At the ML-hybrid DFT (HSE06) level, amorphous Si19Ga11Se70 (remark: a learned potential made the glass) shows an estimated electronic band gap ignoring tail states of 2.4 eV.